Estimates, from a fitted model

# ML-estimated formation enthalpy [eV/atom]; ML-estimated bulk modulus B [gigapascals]; ML-estimated volume per atom V₀ [Å³]
AuI2 | -0.05 16.7 34.5
V4Be | -0.04 156 12.87
barium aluminum hydride BaAlH5 | -0.39 35.4 12.15
potassium ytterbium fluoride K2YbF5 | -3.67 39.5 17.37
La4Ga3 intermetallic | -0.59 49.0 28.9
ScNi3 | -0.43 150 12.80
AlSeO2Br3 | -1.33 12.1 25.7
K2Pr3HgI4Br9 | -1.80 17.0 35.6
titanium oxide Ti5O2 | -1.70 178 13.06
holmium iron sulfide HoFeS3 | -1.45 80 19.15
rubidium phosphide | -0.34 14.4 40.6
strontium monofluoride | -2.84 42.6 22.2
NaSb2Br6Cl | -0.92 14.4 31.8
Zn3SiF10 | -2.93 64 11.66
silver gadolinium bromide AgGdBr4 (space group C2/c) | -1.61 26.0 29.5
neodymium aluminum oxide NdAl7O12 | -3.51 207 9.62